glassy Mg-La-Si-O-N (cation ratio Mg:La:Si = 40:32:28, N/(N+O) = 0.29)
functional: ML-HSE06
remark: a learned potential made the glass
estimated band gap including tail states: 3.71 eV

monoclinic ZnWO4(010) grown on orthorhombic GeF2(101)
functional: ML-r²SCAN+rVV10 with HSE06 band edges
valence band offset E_v(ZnWO4) − E_v(GeF2): -1.00 eV

NbAu2/c-BN(001) Schottky junction
functional: ML-r2SCAN
interfacial energy per unit area (γ_int): 4.07 J m-2

β-In0.25Al0.75GaO3/β-Al0.75In0.5Ga0.75O3 interface, pseudomorphic on β-Ga2O3(−201)
functional: an ML model of a dielectric-dependent hybrid+SOC
remark: this method failed a lab check
valence band offset E_v(β-Al0.75In0.25GaO3) − E_v(β-Al0.75In0.5Ga0.75O3): -0.26 eV

amorphous Si61Al29Y10 oxynitride with 50% N
functional: ML-r2SCAN
remark: a learned potential made the glass
static relative permittivity: 9.0

monoclinic Cs2NbF7 [C2/c]
functional: ML-r2SCAN
shear modulus G: 7.9 GPa

Ru [P63/mmc], dilute Y solute
functional: ML-r2SCAN
E_sol relative to the pure solute element: 1.63 eV

(010) orthorhombic SnMoO4 surface [Cmmm], from the bulk band edges
functional: ML-HSE06
valence band maximum below the vacuum level: 6.38 eV

La4Ni2RuC5 [P-62m], (20-21) surface
functional: ML-r2SCAN
surface energy per unit area: 1.17 J m-2

tetragonal Hf2Ir [I4/mmm]
functional: ML-r2SCAN
shear modulus G: 72 GPa

glassy Ge–Te–S (28 at.% Ge, 33 at.% Te and 39 at.% S)
functional: ML-r²SCAN+rVV10
remark: a learned potential made the glass
Young's modulus E: 18.7 GPa

(012) orthorhombic TiRhPdPt surface [Pmmm]
functional: ML-r2SCAN
work function: 4.65 eV

Ga0.625In0.375As/GaAs interface, pseudomorphic on InP(001)
functional: ML-HSE06+SOC
remark: this method failed a lab check
valence band offset E_v(In0.375Ga0.625As) − E_v(GaAs): -0.12 eV

glassy Ge0.51Si0.27La0.22Ox
functional: ML-r2SCAN
remark: a learned potential made the glass
static relative permittivity: 9.5

tetragonal MgMnFeF6 [I41md], at T = 300 K
functional: ML-r²SCAN+U
k_L (no isotope scattering): 5.7 W m⁻¹ K⁻¹

cubic magnesium dioxide (MgO2) [Pa-3]
functional: ML-HSE06
ion-clamped dielectric constant: 2.74